The following values are all machine-learning estimates of the named functional's results, rather than calculations or measurements. Some random noise has been added.

The short answer is that the ML-r2SCAN bulk-to-interface segregation energy for the Zr interstitial located at the Si(001)/amorphous Ta0.6Si0.4O2.3 boundary (remark: an idealized interface; a learned potential made the glass) is -2.2 eV.
Based on ML-r2SCAN, the dopant segregation energy (best interface site relative to the semiconductor interior, negative if the interface is preferred) for one C atom in an interstitial position at the interface that Si(001) forms with Ni5Ga3 (remark: an idealized interface) is estimated at -2.0 eV.
System: the TiAl(101)/polar orthorhombic hafnia-type HfO2(210) stack with 6.1 atoms of C per square nanometre between the layers (remark: this method failed a lab check: a work of adhesion's change between two substrates); functional: ML-r2SCAN+rVV10; interfacial work of separation: 1.77 J/m².
Entry for W(110)/Ta-ended tungsten carbide-type TaN(0001) with C at 0.57 monolayer coverage between film and substrate (remark: not checked against measurements): ML-r2SCAN work of separation = 6.5 J/m².
ML-r2SCAN | FeSi-type RhSi(001) coated with Cd(0001), with a sheet density of 6.4e14 S atoms per cm² at the boundary (remark: not checked against measurements) | relaxed adhesion energy (work per area to split the interface, minimized over which surface keeps the impurity) | 0.8 J/m2
